# Neural-network predictions (not calculations)

ML-r²SCAN+rVV10 run on amorphous Ga41Sn39Ge20 oxide (remark: a learned potential made the glass) finished: density = 5.69 g/cm³
ML-HSE run on Ba2NpF8 [C2/m] finished: electronic permittivity = 2.37
ML-r²SCAN run on LaMn2CrC3 [R-3m, rhombohedral] finished: shear modulus = 84 GPa
ML-r²SCAN+rVV10 run on O5H22Al11NSn [P-1] finished: energy of formation = -0.76 eV/atom
ML-r²SCAN+rVV10 with HSE06 band edges run on LiGa5Se8 [P-42m, tetragonal], gallium self-interstitial (remark: further charges may be stable) finished: transition level above valence band (+1/0) = 2.01 eV
ML-HSE06 on a learned potential's paths run on ordered Mg0.125Zn0.875S [F-43m, cubic], Mg_i migration, ion charge: 2, path: the easiest finished: migration barrier = 0.97 eV
ML-r²SCAN+rVV10 run on CuZn(OH)3Cl [P21/m, monoclinic] finished: hole mass = 4.5 m_e
ML-r²SCAN run on CaCuBi(111) surface [F-43m, cubic] finished: work function = 2.93 eV